Learned estimates of DFT results for possibly hypothetical materials.

At the ML-r²SCAN level, Al₀.₂₂Co₀.₁₈Zr₀.₁₁N₀.₄₉ glass (remark: a learned potential made the glass; the modulus is about 15% above a fully relaxed glass's) shows a modulus of elasticity in tension of 165 GPa.
At the ML-r2SCAN+rVV10 level, Si₀.₇₁Al₀.₁₅Zr₀.₁₄O₁.₉₂₅ glass (remark: a learned potential made the glass) shows a modulus of elasticity in tension of 72 GPa.
At the ML-r2SCAN+rVV10 level, amorphous Se60Ba40 oxide (remark: a learned potential made the glass) shows a modulus of elasticity in tension of 32.5 GPa.
According to ML-r2SCAN+rVV10, amorphous Zn90Si10 oxide (remark: a learned potential made the glass) has a modulus of elasticity in tension of 86 GPa.
According to ML-r2SCAN+rVV10, In₀.₇₂As₀.₁₂Te₀.₁₆ glass (remark: a learned potential made the glass) has a modulus of elasticity in tension of 38.6 GPa.
According to ML-r2SCAN+rVV10, amorphous Sb35Al11Te54 (remark: a learned potential made the glass) has a modulus of elasticity in tension of 22.4 GPa.
According to ML-r2SCAN+rVV10, Ge₀.₁₆As₀.₅₂Te₀.₁₅S₀.₁₇ glass (remark: a learned potential made the glass) has a modulus of elasticity in tension of 26.3 GPa.
At the ML-r2SCAN+rVV10 level, amorphous Si51La36N13 oxide (remark: a learned potential made the glass) shows a modulus of elasticity in tension of 74 GPa.
At the ML-r2SCAN+rVV10 level, amorphous Y58Hf26B16 oxide (remark: a learned potential made the glass) shows a modulus of elasticity in tension of 117 GPa.
According to ML-r2SCAN+rVV10, Hf₀.₁₅B₀.₁₉C₀.₄₄N₀.₂₂ glass (density 3.048 g/cm³) (remark: a learned potential made the glass) has a modulus of elasticity in tension of 432 GPa.
At the ML-r2SCAN+rVV10 level, amorphous Zn82Sb18 oxide (remark: a learned potential made the glass) shows a modulus of elasticity in tension of 94 GPa.
At the ML-r²SCAN level, glassy Fe₀.₆₄Si₀.₀₆P₀.₃ (remark: a learned potential made the glass; the modulus is about 15% above a fully relaxed glass's) shows a modulus of elasticity in tension of 158 GPa.